Neural-network predictions for materials that may not exist (not first-principles results).

Q: What does ML-r2SCAN+rVV10 and r2SCAN give for Ba₂LaTlS₅ in Cmc2₁?
A: The largest harvesting figure is 1.09 GPa.

Task: estimate the ML-r2SCAN+U and HSE06 result for ZnMnTeO₆ in P312.
Answer: largest harvesting figure 1.07 GPa

Task: estimate the ML-r2SCAN+U and HSE06 result for K₂AsO(Nb₂O₇) in Pm.
Answer: largest harvesting figure 4.43 GPa

Q: What does ML-r2SCAN meta-GGA give for BeTiAs₂ in I4̄2d?
A: The largest harvesting figure is 0.18 GPa.